Crystal	Symmetry	Theory	ε_s
Cu1 O8 W2 Y1	P-1, no. 2	ML-HSE06	15.3